Estimates, from a fitted model

For each compound: ML-estimated energy of formation [eV/atom]; ML-estimated characteristic Debye temperature [K]; ML-estimated Vickers hardness H_V [GPa]
BiSeH<sub>0.9</sub>I<sub>0.1</sub>: -0.13, 143, 1.00
Ba<sub>16</sub>Nb<sub>5</sub>As<sub>19</sub> (barium niobium arsenide): -1.11, 201, 2.82
MnPbO<sub>3</sub> (manganese lead oxide): -1.62, 327, 5.1
NaSrAl3Se6: -1.39, 227, 2.55
SrFeGe (strontium iron germanide) (No. 186): -0.38, 259, 4.00
K<sub>2</sub>BeO<sub>2</sub> (potassium beryllium oxide): -2.13, 377, 2.61
CaAlPdO4F: -2.48, 496, 8.0
Na<sub>3</sub>MoN<sub>3</sub> (sodium molybdenum nitride): -0.47, 389, 3.21